Estimated by a model fitted to DFT

estimated r²SCAN+rVV10 run on Pnma Ba3GeO(010) on I222 Ag2BaSnSe4(001) finished: work of separation = 1.3 J/m²
estimated r²SCAN+rVV10 run on P63/mmc AuSn(0001) on Fm-3m ThN(100) finished: work of separation = 2.3 J/m²
estimated r²SCAN+rVV10 run on P-62m TaN(11-20) on P4/nmm PaAs2(001) finished: work of separation = 1.4 J/m²
estimated r²SCAN+rVV10 run on C15 PrMg2(111) on top of cubic dititanium carbide (111) finished: work of separation = 3 J/m²